Approximate values: calculated results with some random noise added.

Approximate r2SCAN meta-GGA | germanium substituted for gallium or indium at the interface between In$_{0.5}$Ga$_{0.5}$As and the InP(001) substrate (1.43 × 10¹⁴ atoms per square centimeter) | relative energy (Ga site in bulk-like In$_{0.5}$Ga$_{0.5}$As vs. main interface site) | about 0.02 eV
Approximate r2SCAN meta-GGA puts the relative energy when substituting for Ga in the 8th In$_{0.5}$Ga$_{0.5}$P atomic layer (main interface site = 0) for Mg replacing Al, Ga or In at the interface of In$_{0.5}$Al$_{0.5}$P grown on (001) In$_{0.5}$Ga$_{0.5}$P (1.55 × 10¹⁴ atoms per square centimeter) at 0.0 eV.
In the approximate r2SCAN meta-GGA description of bismuth substituted for arsenic or phosphorus at the interface between In$_{0.5}$Al$_{0.5}$As and the InP(001) substrate (1.43 × 10¹⁴ atoms per square centimeter), the relative energy (As site in bulk-like In$_{0.5}$Al$_{0.5}$As vs. main interface site) is 0.10 eV.
The approximate HSE06 hybrid DFT prediction for the solute energy relative to the main interface site (substituted for P, second atomic layer on the InP side) of Te in place of As or P at the interface of In0.5Al0.5As on InP(001) (1.43×10¹⁴ per cm²) is 0.0 eV.
Going by approximate r2SCAN meta-GGA, the solute energy relative to the main interface site (substituted for Ge, second atomic layer on the Si$_{0.25}$Ge$_{0.75}$ side) for substitutional Bi on Ge or Si sites at the Ge/Si$_{0.25}$Ge$_{0.75}$(001) interface (1.59 × 10¹⁴ atoms per square centimeter) (remark: the alloy is an ordered stand-in) should be -0.03 eV.
Modelling Si$_{0.75}$Ge$_{0.25}$ on (001) Si with As substitution for either Ge or Si at the interface (1.69 × 10¹⁴ atoms per square centimeter) (remark: the alloy is an ordered stand-in) with approximate r2SCAN meta-GGA, one finds that the dopant energy on the Si lattice site in the third Si atomic layer from the interface, relative to the primary interface site is -0.02 eV.
The entry for Ge_Si at the GaP/Si(001) heterointerface (1.69 × 10¹⁴ atoms per square centimeter) records the approximate HSE06 hybrid DFT substitutional impurity energy in the second atomic plane of silicon, referenced to the principal interface site as about 0.02 eV.
